A fitted model's guesses (not first-principles results).

| crystal | method | electron barrier [eV] |
|---|---|---|
| Ir(111)/YTaO₄(010) | ML-r2SCAN+rVV10 with HSE06 band edges | 1.60 |